Values estimated by a neural network for possibly hypothetical materials.

[ML-r2SCAN+rVV10 with HSE06 band edges] Pd(001)/LaInO3(001) stack: electron barrier height = 2.07 eV
[ML-HSE06 + spin-orbit coupling] interface of In0.5Al0.3125Ga0.1875As with AlP0.375Sb0.625, pseudomorphic on GaAs(001) (remark: this method failed a lab check): conduction-band offset (second layer minus the first layer) = 0.06 eV
[ML-r2SCAN with HSE06 band edges] Cu2InGaO4 in P-3m1, Tb on Cu's site, in the growth that favours it most (remark: further charges may be stable): formation energy for E_F in the middle of the band gap = 3.80 eV
[ML-r²SCAN] In in I41/amd, dilute Si solute: heat of solution ΔH_sol from the pure element = 1.18 eV
[ML-r2SCAN+U] FeCr2SeO8 in Cmmm, orthorhombic: predicted band gap E_g = 0.59 eV
[an ML model of a dielectric-dependent hybrid + spin-orbit coupling] interface of LaYO3 with BaSnO3, pseudomorphic on LaYO3(001) (remark: this method failed a lab check): conduction-band offset (second layer minus the first layer) = -4.04 eV
[ML-r²SCAN] Nb, aluminum dissolved at low concentration: heat of solution ΔH_sol from the pure element = -0.75 eV
[ML-r²SCAN] Mg4Sc20Co5Ni6Ru5 in P4mm, tetragonal: enthalpy of formation = -0.40 eV atom⁻¹
[ML-r2SCANh] ZnSiTeO6 in P312, trigonal (remark: without LO-TO splitting): highest optical phonon frequency at Γ = 806 cm⁻¹
[an ML model of a dielectric-dependent hybrid + spin-orbit coupling] interface of β-Al1.5In0.5O3 with β-AlIn0.25Ga0.75O3, pseudomorphic on β-Al0.75In0.5Ga0.75O3(010) (remark: this method failed a lab check): conduction-band offset (second layer minus the first layer) = -0.22 eV
[ML-HSE] NaGaF4 in P3, trigonal: predicted band gap E_g = 7.90 eV
[ML-r²SCAN] amorphous Co58P27Nb15 (remark: a learned potential made the glass): density = 7.88 g/cm³
[an ML model of the study of a defect (r2SCAN, against HSE06's band edges, with one trapped carrier's self-interaction removed)] CuTa2O6 in Immm, orthorhombic, Ta antisite on the Cu site (TaCu) (remark: further charges may be stable): formation energy of the defect with the Fermi level at mid-gap, under growth conditions that favour it = -0.57 eV
[ML-r²SCAN] SrMo2TeO9 in P21, at 300 K: k_L (no isotope scattering) = 1.14 W m-1 K-1
[ML-r²SCAN] TmPdSb in Pnma, orthorhombic, (1 0 1) surface: workfunction = 3.39 eV
[ML-HSE] BaSc2ZrS6 in C2/m: predicted band gap E_g = 2.44 eV